Approximate values from a learned model for materials that may not exist

## orthorhombic Y2ThO4 [Pnma]
ML-B3LYP results
predicted E_gap: 0.34 eV

## triclinic C16H28N6O16U2 [P1]
ML-r²SCAN+rVV10 results
predicted E_gap: 2.13 eV

## triclinic KMgCrBr3Cl3 [P-1]
ML-r²SCAN+U results
predicted E_gap: 2.35 eV

## tetragonal La3AgAu2 [P4/mmm]
ML-DFT (r2SCAN) results
predicted E_gap: 0.00 eV

## orthorhombic V2Co3Pt3 [Pmmm]
ML-DFT (r2SCAN) results
predicted E_gap: 0.00 eV

## B2H16C5N3O5 [Pmma]
ML-r²SCAN+rVV10 results
predicted E_gap: 3.36 eV

## PbSb2Se2S2 [R-3m]
ML-r²SCAN+rVV10 results
predicted E_gap: 0.33 eV

## monoclinic La3AlCrSe7 [P21/c]
ML-DFT (r2SCAN) results
predicted E_gap: 0.65 eV